Machine-learning estimates, not calculations

ML-estimated r2SCAN+rVV10 gives CsCl-type HoHg (110) grown on hexagonal Pd2Si (10-10) a work of separation (WoS) of 2.82 J/m^2.
ML-estimated r2SCAN+rVV10 predicts that Fm-3m LaS(100) on Fd-3m YIr2(100) has a work of separation (WoS) of 2.08 J/m^2.
ML-estimated r2SCAN+rVV10 gives orthorhombic Ru5Si3 (110) grown on cubic GeTe (111) (remark: this method failed a lab check: work of separation) a work of separation (WoS) of 2.23 J/m^2.
ML-estimated r2SCAN+rVV10 predicts that α-Ta (110) grown on hexagonal LiO (11-20) (remark: this method failed a lab check: work of separation) has a work of separation (WoS) of 6.09 J/m^2.
ML-estimated r2SCAN+rVV10 gives Pm-3m TiIr3(100) on I4/mmm Y2BiO2(001) a work of separation (WoS) of 3.82 J/m^2.
ML-estimated r2SCAN+rVV10 predicts that P63/mmc Ti(10-11) on Cmcm TlI(111) (remark: this method failed a lab check: work of separation) has a work of separation (WoS) of 1.52 J/m^2.
ML-estimated r2SCAN+rVV10 predicts that monoclinic TaSe3 (001) grown on monoclinic HfTe3 (001) has a work of separation (WoS) of 0.3 J/m^2.
ML-estimated r2SCAN+rVV10 predicts that fcc Co (111) grown on cubic ZrB12 (111) has a work of separation (WoS) of 5.56 J/m^2.
ML-estimated r2SCAN+rVV10 gives hexagonal ZnS (10-10) grown on cubic PbSe (111) a work of separation (WoS) of 0.36 J/m^2.
ML-estimated r2SCAN+rVV10 gives tetragonal TiH2 (112) grown on monoclinic Sr2B2O5 (001) (remark: this method failed a lab check: work of separation) a work of separation (WoS) of 1.28 J/m^2.
ML-estimated r2SCAN+rVV10 gives fcc Cu (111) grown on trigonal BaMg2P2 (10-11) (remark: this method failed a lab check: work of separation) a work of separation (WoS) of 1.25 J/m^2.
ML-estimated r2SCAN+rVV10 predicts that Pnma ZrPtGe(001) on P-3m1 CaMg2Sb2(0001) (remark: this method failed a lab check: work of separation) has a work of separation (WoS) of 1.8 J/m^2.